Calculated results with some random noise added

| Crystal | Space group | System | Functional | Remark | Result |
|---|---|---|---|---|---|
| zircon, ZrSiO4 | - | Sb atom at an interstitial site carrying total charge +3 | approximate r2SCAN | - | energy barrier for diffusion (excluding formation) (along [0 0 1]) 1.41 eV |
| SiO2 | P3221 | Ga migration by the interstitial mechanism, α-quartz, charge +1 | approximate r2SCAN | - | migration barrier (along [0 0 1]) 0.54 eV |
| TiO2 | I41/amd | indium migration by the interstitial mechanism, anatase, charge +3 | approximate r2SCAN | - | long-range migration barrier (in all three dimensions) 0.87 eV |
| La2O3 | P-3m1 | interstitial Ga diffusion, hexagonal, charge +1 | approximate HSE06 | - | migration barrier (within the (0 0 1) plane) 1.33 eV |
| wurtzite GaN | - | interstitial Ni atom with charge 0 | approximate HSE06 | - | diffusion barrier (within the (0 0 1) plane) 1.15 eV |
| silicon | - | interstitial N atom [-1] | approximate r2SCAN | - | rate-limiting migration barrier (in all three dimensions) 0.26 eV |
| Y3Al5O12 | - | interstitial Ta in the +2 charge state, garnet, unpaired electrons: 1 | approximate r2SCAN | By the program's test, r2SCAN's top is a crossing of two electronic states, and not a smooth saddle | activation energy for migration (in all three dimensions) 1.96 eV |
| α-Al2O3 | - | +1 state of Mn in interstitial configuration | approximate r2SCAN | At the highest saddle the closed shell isn't the lowest electronic state; If the spin changes on the way, to 4 unpaired electrons, the barrier in r2SCAN could be as low as 2.69 eV; If the spin changes on the way, to 4 unpaired electrons, the barrier in HSE06 could be as low as 2.47 eV; If the spin changes on the way, to 2 unpaired electrons, the barrier in r2SCAN in the smaller cell could be as low as 3.43 eV | kinetic barrier to long-range diffusion (within the (0 0 1) plane) 4.71 eV |
| TiN | Fm-3m | Mn(Ti) diffusing via V(Ti), rock-salt | approximate r2SCAN | - | migration barrier (in all three dimensions) 3.64 eV |
| NiSi2 | Fm-3m | Cu_Ni–V_Ni pair, fluorite-type | approximate r2SCAN | In r2SCAN the search met a form with two or more host atoms on other elements' sites, 2.9 eV under the path's top | migration barrier (in all three dimensions) 3.26 eV |
| bixbyite In2O3 | - | interstitial Cl, q = -1 | approximate r2SCAN | - | migration barrier (in all three dimensions) 1.69 eV |
| TaN | P-6m2 | Pt_Ta–V_Ta pair, WC-type | approximate r2SCAN | - | long-range migration barrier (within the (0 0 1) plane) 3.75 eV |